Estimates, from a fitted model

# ML-estimated thermal conductivity k [W/(m K)]
Ca1.008Mg0.984Fe0.005Mn0.0029Cu0.0002C2O6 is 5.7
Na2CdGe is 1.4
ZnO0.992H0.008 is 35
Rb2Ta3F8 is 1.8
Rb4SnS3 is 0.8
ScSbCu is 15
Ca3GaSb3 is 1.5
Ga6Mg23P [Fm-3m] is 26
Cu3NbS3.95Se0.05 is 3.9
As2Se5 is 1.3
LaIrSb is 4.0
Ga2Mo [Fddd] is 12
Ca4NdIn3O10 is 2.0
InSbTe3 [P-3] is 0.52
Hf0.4Zr0.6NiSn [F-43m, cubic] is 7.6
In0.6B0.4As is 5.5